{"compound": "Ba2Pr3Nb3O14", "space_group": "C2, No. 5", "method": "ML-r²SCAN", "remark": "4f levels left out", "estimated E_gap [eV]": 3.53}
{"compound": "Y4Se3", "space_group": "Cmmm", "method": "ML-r²SCAN", "electron-phonon resistivity at 300 K [μΩ·cm]": 68}
{"compound": "Ag6Sb2Te4SeS3", "space_group": "P3, No. 143", "method": "ML-r2SCANh", "static dielectric constant ε_0": 13.2}
{"compound": "YRh4GaSn2", "space_group": "R-3m, No. 166", "method": "ML-r²SCAN", "elastic shear modulus [GPa]": 41.4}
{"compound": "Hf2ZrSiO8", "space_group": "I-4, No. 82", "method": "ML-r²SCAN", "remark": "without LO-TO splitting", "ω_max(Γ) [cm^-1]": 836}
{"compound": "TiHfC", "space_group": "P3m1, No. 156", "method": "ML-r²SCAN", "estimated E_gap [eV]": 0.00}
{"compound": "PbZr0.25Hf0.75O3/Ca0.5Pb0.5SnO3, strained to SrTiO3 (001)", "method": "an ML model of a dielectric-dependent hybrid + SOC", "remark": "this method failed a lab check", "electron barrier from PbZr0.25Hf0.75O3 into Ca0.5Pb0.5SnO3 [eV]": 0.43}
{"compound": "Sc3Fe2Pt3", "space_group": "P-1, No. 2", "system": "Fe and Pt on each other's sites, charge: 0", "method": "ML-r²SCAN", "ΔE for site exchange of a nearby atom pair [eV]": 0.29}
{"compound": "amorphous Si85N15 at 2.422 g/cm³", "method": "ML-r2SCAN+rVV10", "remark": "a learned potential made the glass", "formation energy per atom [eV/atom]": 0.00}
{"compound": "MoRuSi", "space_group": "Pnma", "method": "ML-r²SCAN", "plasma energy [eV]": 2.33}
{"compound": "In3Pd19Pb", "space_group": "P4bm, No. 100", "method": "ML-r²SCAN", "enthalpy of formation [eV/atom]": -0.27}
{"compound": "Na6Ta2Al3Se8O4(010) surface", "space_group": "P2/c, No. 13", "system": "from the bulk band edges", "method": "ML-HSE", "ionization potential [eV]": 4.33}
{"compound": "Cu2GaSiTe3S", "space_group": "Cm, No. 8", "method": "ML-r2SCAN+rVV10", "directionally averaged lattice thermal conductivity κ_l at room temperature for a monoisotopic composition (Peierls–Boltzmann equation, r2SCAN) [W/m·K]": 5.7}
{"compound": "Ba5Mg3Hg2Cl9F6", "space_group": "P21/c", "method": "ML-r2SCAN+rVV10", "electron effective mass m* [m_0]": 2.40}
{"compound": "GaHoSe3", "space_group": "Ima2, No. 46", "method": "ML-r2SCAN+rVV10", "enthalpy of formation [eV/atom]": -1.41}
{"compound": "GaAs/GaAs0.5P0.5, strained to InP (001)", "method": "ML-HSE06 + SOC", "remark": "this method failed a lab check", "electron barrier from GaAs into GaAs0.5P0.5 [eV]": 0.24}
{"compound": "SrCa3Ge4O11", "space_group": "R3m, No. 160", "method": "ML-r2SCAN+rVV10", "effective mass of holes [m_0]": 1.21}
{"compound": "CaAuGa3", "space_group": "I4mm, No. 107", "method": "ML-r²SCAN", "plasma energy [eV]": 6.14}
{"compound": "WRh(001) surface", "space_group": "Pmma, No. 51", "method": "an ML model of the study of adsorption in HSE06+D4 (starting from r2SCAN's structures)", "E_ads(O) from HSE06+D4 [eV]": -0.99}
{"compound": "BaRb2Sc", "space_group": "I4/mmm, No. 139", "method": "ML-r²SCAN", "estimated E_gap [eV]": 0.00}
{"compound": "Zn2CuF6", "space_group": "C2/m, No. 12", "method": "ML-HSE", "estimated E_gap [eV]": 4.65}
{"compound": "La3Ni2Zn2P4", "space_group": "P-4m2, No. 115", "method": "ML-r²SCAN", "estimated E_gap [eV]": 0.00}
{"compound": "6H-perovskite Ba3TmRu2O9", "method": "ML-r²SCAN", "enthalpy of formation [eV/atom]": -2.57}
{"compound": "Ba2MgCaSe4", "space_group": "P2/m, No. 10", "system": "at 300 K", "method": "ML-r2SCAN+rVV10", "κ_lat without phonon-isotope scattering [W/m·K]": 1.80}
{"compound": "single-layer SnSe2 contacted by RuAl (110)", "method": "ML-r2SCAN+rVV10", "work of separation without relaxation [J m⁻²]": 4.93}
{"compound": "Ti3Al3NiO10", "space_group": "P2/c, No. 13", "method": "ML-r²SCAN", "optical permittivity ε_opt": 5.28}
{"compound": "CoPtCa", "space_group": "P2_1/m, No. 11", "method": "ML-r²SCAN", "elastic shear modulus [GPa]": 40.6}
{"compound": "Sc3AlIn3Si2", "space_group": "P-62m, No. 189", "method": "ML-r²SCAN", "plasma energy [eV]": 3.26}
{"compound": "Ga2GeSe(001) surface", "space_group": "I-42d, No. 122", "system": "from the bulk band edges", "method": "ML-HSE", "ionization potential [eV]": 4.98}
{"compound": "Au2AsSn2(010) surface", "space_group": "C2/m, No. 12", "method": "ML-r²SCAN", "WF [eV]": 4.52}
{"compound": "Tl2HfSe3", "space_group": "P2_1/m, No. 11", "system": "Ni(Hf) center", "method": "ML-r2SCAN+rVV10 with HSE06 band edges", "remark": "further charges may be stable", "(1+/0) defect level above the top of the valence band [eV]": 0.01}
{"compound": "AgIr2P2", "space_group": "I4/mmm", "method": "ML-PBEsol + SOC", "electron-phonon resistivity at 300 K [μΩ·cm]": 25.3}